# Predictions of a model fitted to DFT for possibly hypothetical materials

According to ML-r2SCAN, Ga<sub>6</sub>Sr<sub>4</sub>O<sub>12</sub>Se (I4/mmm) has a m<sub>h</sub>* of 7.2 mₑ.
According to ML-r2SCAN, Ag<sub>2</sub>Ba<sub>3</sub>O<sub>5</sub> (Cmcm) (for T = 300 K) has an isotopically pure lattice thermal conductivity of 2.71 W/(m·K).
At the ML-r2SCAN level, the (0001) face of AlGa<sub>3</sub>O<sub>6</sub> (R3) shows an IP of 6.86 eV.
According to ML-r2SCAN, Y6ThIr6 (I4mm) has a predicted band gap of 0.00 eV.
At the ML-r²SCAN, quasi-harmonic to first order level, SnVTiC (P6<sub>3</sub>mc) shows a r²SCAN orientation-averaged coefficient of linear thermal expansion at room temperature of 8.4 10⁻⁶/K.
At the ML-r2SCAN level, a-SiO<sub>2</sub> with a Nb<sub>3</sub>V metal gate (remark: a learned potential made the glass) shows a rigid work of separation of 2.34 J/m².
According to ML-r2SCAN, Y<sub>3</sub>LaTe<sub>6</sub> (P2<sub>1</sub>/m) (for T = 300 K) has an isotopically pure lattice thermal conductivity of 1.75 W/(m·K).
According to ML-r²SCAN with HSE06 band edges, BeTe (110) covered by W<sub>5</sub>Si<sub>3</sub> (remark: this method failed a lab check) has an n-type barrier height of 1.67 eV.